Machine-learning estimates, not calculations

compound & space group & case & method & remark & result \\
\hline
3C-SiC & - & first-neighbour pair formed by a single Li interstitial and B on the C sublattice & surrogate HSE06 & - & neutral complex dissociation energy 2.49 eV \\
Hf0.5Zr0.5O2 in hafnia's polar orthorhombic form, with Hf and Zr in alternate (001) planes & - & Ta_Hf-Mn_i pair & ML-estimated HSE06 & shallow levels aren't counted & location of ε(+2/+1) above the valence band edge 3.44 eV \\
baddeleyite-type HfO2 & - & Sc at a Hf site beside a P_O substitution & ML-HSE06 & shallow levels aren't counted & +2/0 ionization level above the VBM 2.73 eV \\
germanium & - & In_Ge-Si_Ge pair & estimated HSE06 & - & pair binding energy (In_Ge(-1) + Si_Ge(0) → In_Ge–Si_Ge(-1)) 0 eV \\
wurtzite ZnO & - & carbon at an oxygen site paired with a selenium atom occupying an oxygen site & ML-estimated HSE06 & - & complex binding energy, C_O(-1) + Se_O(0) → C_O–Se_O(-1) 0.35 eV \\
zinc-blende CdTe & F-43m & complex of F occupying one Te site and an interstitial Cl atom at nearest-neighbour separation & estimated HSE06 & shallow levels aren't counted & +2/0 charge-state transition energy above the VBM 0.21 eV \\
hexagonal La2O3 & P-3m1 & complex of the Mn interstitial and an extra Ni atom between lattice sites at nearest-neighbour separation & ML-estimated HSE06 & - & binding energy (positive if they attract) (Mn_i(-1) + Ni_i(-2) → Mn_i–Ni_i(-3)) 0.4 eV \\
wurtzite AlN & - & Hf occupying one Al site as a nearest neighbour of substitutional Fe on the Al site & ML-HSE06 & shallow levels aren't counted & transition level for -1/-2 relative to the VBM 5.57 eV \\
2H-WS2 & - & O at a site normally held by S in the first coordination shell of a single Cr interstitial & ML-estimated HSE06 & - & complex binding energy, O_S(0) + Cr_i(+2) → O_S–Cr_i(+2) 0.05 eV \\
quartz (SiO2) & P3221 & 1NN complex of the Sr-on-Si substitution with N substituting for O & ML-estimated HSE06 & shallow levels aren't counted & thermodynamic 0/-1 level above the valence band 3.07 eV \\
GeO2 & P3121 & Co migration by the interstitial mechanism, α-quartz, charge +1 & ML-estimated HSE06 & - & hopping barrier for long-range diffusion 0.26 eV \\
rutile SnO2 & - & Ca_Sn-Be_i complex & ML-estimated HSE06 & - & pair binding energy for a Fermi level at the conduction band's bottom 2.5 eV \\
alpha-Al2O3 & R-3c & W on Al's site next to a vacancy of O & estimated HSE06 & - & energy gain upon W_Al(+1) + v_O(0) → W_Al–v_O(+1) 1.54 eV \\
alpha-GaN & - & single O interstitial with the F_i defect as its nearest neighbour & estimated HSE06 & - & binding energy evaluated at the conduction band's bottom -0.23 eV \\
zinc-blende InP & - & Y_In-Zn_In complex & ML-estimated HSE06 & - & binding energy at E_F = mid-gap 0.02 eV \\
β-Ga2O3 & - & C interstitial directly beside B substituting for Ga & ML-estimated HSE06 & shallow levels aren't counted & +3/+2 thermodynamic level (from VBM) 0.37 eV \\